Machine-learning estimates

Compound & Symmetry & Case & Theory & Remark & Result \\
\hline
silicon barium boron oxynitride glass (Si0.69Ba0.2B0.11O0.648N0.731) & - & - & ML-r2SCAN+rVV10 & a learned potential made the glass & mass density (ρ) 3.37 g/cm3 \\
Zn2Au4CuCa & No. 166 & - & ML-r2SCAN & - & formation enthalpy -0.35 eV per atom \\
single-layer BiOI supported on graphite & - & - & ML-r2SCAN+rVV10 & - & unrelaxed work of separation W_sep 0.26 J/m^2 \\
YBNpO6 & No. 163 & - & ML-r2SCAN & - & estimated band gap 1.89 eV \\
PbGaTm2Se4 & No. 164 & neutral Se-site vacancy (VSe), Se-rich & ML-r2SCAN & - & energy of formation 3.49 eV \\
VTi2Li2N5 & No. 8 & - & ML-r2SCAN & - & modulus of rigidity 97 GPa \\
Co2Ge3S3 & No. 148 & Br substituting for S (BrS), in the growth that favours it most & ML-r2SCAN with HSE06 band edges & further charges may be stable & formation energy with the Fermi level at midgap 1.80 eV \\
(1 1 1) C15H10ClNOS2 surface & No. 2 & - & ML-r2SCAN+rVV10 & - & surface energy per unit area 0.11 J/m^2 \\